Machine-learning estimates, not calculations

With ML-estimated HSE06, we obtain for B on C's site next to Sb on C's site in 4H-SiC (remark: shallow levels aren't counted) a ε(+2/+1) above the valence band maximum of 0.37 eV. Calculations on interstitial Be and Al on the Hf sublattice side by side in monoclinic HfO2 with ML-predicted HSE06 yield a fixed-charge binding energy (q = -1) of 0.69 eV. With ML-estimated HSE06, we obtain for Zr occupying one Ga site paired with one Se atom in place of a host As atom at nearest-neighbour distance in zinc-blende GaAs (F-43m) a pair binding energy at total charge +2 of -0.33 eV. Calculations on a K_Ti substitution paired with a silicon atom occupying a titanium site in anatase TiO2 with ML-HSE06 (remark: shallow levels aren't counted) yield a thermodynamic -1/-3 level above the valence band of 1.9 eV. Calculations on Mo substituting for Ga paired with interstitial Li in hexagonal GaN with ML-HSE06 yield a complex binding energy, Mo_Ga(+2) + Li_i(+1) → Mo_Ga–Li_i(+3) of -0.83 eV. Calculations on the S-on-O substitution adjacent to Hf substituting for Ge in hexagonal GeO2 with surrogate HSE06 yield a pair binding energy (Hf_Ge(0) + S_O(0) → Hf_Ge–S_O(0)) of -0.24 eV. Calculations on a pair made of an interstitial vanadium atom and substitutional Si in C (Fd-3m) with estimated HSE06 yield an association energy ((Si_{C}-vanadium_{i}) (q = +2) from Si_{C} (q = 0) + vanadium_{i} (q = +2), isolated defects minus complex) of 0.28 eV. With ML-r2SCAN, we obtain for Mn(i) in the +1 charge state in Si3N4 (P63/m) (β-phase) a hopping barrier for long-range diffusion of 0.17 eV. With ML-estimated HSE06, we obtain for Be on In's site next to Ta on In's site in InGaZnO4 (P2/m) (an ordered alloy) (remark: shallow levels aren't counted) a transition level above valence band (+2/+1) of 0.18 eV. With ML-predicted HSE06, we obtain for Be on Hf's site next to interstitial Be in Hf0.5Zr0.5O2 in hafnia's polar orthorhombic form, with Hf and Zr in alternate (001) planes (remark: shallow levels aren't counted) a +2/0 level, VBM-referenced of 0.87 eV. Calculations on substitutional Si on the Zr site with Si at a site normally held by O as its nearest neighbour in monoclinic ZrO2 (P21/c) with surrogate HSE06 yield a binding energy of the +6 complex of 2.29 eV. With ML-estimated r²SCAN, we obtain for vanadium hopping between interstitial positions in diamond-cubic Si (+1 charge state) a migration barrier of 1.19 eV.